Predictions of a model fitted to DFT for materials that may not exist (not first-principles results)

| crystal | theory | remark | estimated Tauc gap [eV] |
|---|---|---|---|
| a-Ge<sub>15</sub>Sb<sub>38</sub>Te<sub>47</sub> (at.%) | ML-r2SCAN with HSE06's shift | a learned potential made the glass; this method failed a lab check | 0.46 |
| a-(SiO<sub>2</sub>)<sub>0.795</sub>(K<sub>2</sub>O)<sub>0.102</sub>(P<sub>2</sub>O<sub>5</sub>)<sub>0.102</sub> | ML-r2SCAN with HSE06's shift | a learned potential made the glass; this method failed a lab check | 7.07 |
| amorphous Nb58Co42 oxynitride with 50% N | ML-r2SCAN with HSE06's shift | a learned potential made the glass; this method failed a lab check | 2.87 |
| a-(SnO<sub>2</sub>)<sub>0.739</sub>(Al<sub>2</sub>O<sub>3</sub>)<sub>0.136</sub>(SiO<sub>2</sub>)<sub>0.125</sub> | ML-r2SCAN with HSE06's shift | a learned potential made the glass; this method failed a lab check | 2.85 |
| a-(HfO<sub>2</sub>)<sub>0.54</sub>(ZnO)<sub>0.46</sub> | ML-r2SCAN with HSE06's shift | a learned potential made the glass; this method failed a lab check | 4.49 |
| amorphous Zr50Nb44Ta6 oxide | ML-r2SCAN with HSE06's shift | a learned potential made the glass; this method failed a lab check | 4.33 |
| a-Sn<sub>8</sub>Ge<sub>3</sub>Sb<sub>3</sub>Se<sub>86</sub> (at.%) | ML-r2SCAN with HSE06's shift | a learned potential made the glass; this method failed a lab check | 1.35 |
| a-Ga<sub>5</sub>Ge<sub>64</sub>Te<sub>19</sub>S<sub>12</sub> (at.%) | ML-r2SCAN with HSE06's shift | a learned potential made the glass; this method failed a lab check | 0.43 |
| a-Se<sub>80</sub>P<sub>20</sub> | ML-r2SCAN with HSE06's shift | a learned potential made the glass; this method failed a lab check | 1.54 |
| a-(B<sub>2</sub>O<sub>3</sub>)<sub>0.77</sub>(SiO<sub>2</sub>)<sub>0.23</sub> | ML-r2SCAN with HSE06's shift | a learned potential made the glass; this method failed a lab check | 8.05 |
| a-(Ta<sub>2</sub>O<sub>5</sub>)<sub>0.583</sub>(Nb<sub>2</sub>O<sub>5</sub>)<sub>0.359</sub>(TiO<sub>2</sub>)<sub>0.058</sub> | ML-r2SCAN with HSE06's shift | a learned potential made the glass; this method failed a lab check | 4.32 |
| a-Ag<sub>3</sub>Ge<sub>11</sub>Sb<sub>21</sub>Se<sub>65</sub> (at.%) | ML-r2SCAN with HSE06's shift | a learned potential made the glass; this method failed a lab check | 1.47 |